{"compound": "P-4m2 CdZnTe2(100) [zincblende (110)] on Pnma BaCu2S2(100)", "method": "ML-r2SCAN+rVV10 with HSE06 band edges", "valence band offset ΔEv (positive if lower in BaCu2S2) [eV]": -0.01}
{"compound": "InGaP2(001) [zincblende (100)]/TlAgTe(100) heterojunction", "method": "ML-r2SCAN+rVV10 with HSE06 band edges", "valence band offset ΔEv (positive if lower in TlAgTe) [eV]": -0.03}